Surrogate-model predictions

the potassium tantalate/lanthanum scandate heterojunction, strained to KNbO3 (001) was studied in an ML model of a dielectric-dependent hybrid+SOC (remark: this method failed a lab check), where its VBO (first layer − the second layer) equals -0.12 eV.
Within an ML model of a dielectric-dependent hybrid+SOC, the β-Al0.5In0.25Ga1.25O3/β-Al1.25Ga0.75O3 heterojunction, strained to β-Al0.5In0.25Ga1.25O3 (010) (remark: this method failed a lab check) is found to have a VBO (first layer − the second layer) of 0.16 eV.
Within an ML model of a dielectric-dependent hybrid+SOC, the K0.5Na0.5TaO3/strontium stannate heterojunction, strained to LaAlO3 (001) (remark: this method failed a lab check) is found to have a VBO (first layer − the second layer) of 0.40 eV.
the Sr0.5Ca0.5Zr0.75Hf0.25O3/strontium stannate heterojunction, strained to NaTaO3 (001) was studied in an ML model of a dielectric-dependent hybrid+SOC (remark: this method failed a lab check), where its VBO (first layer − the second layer) equals 0.35 eV.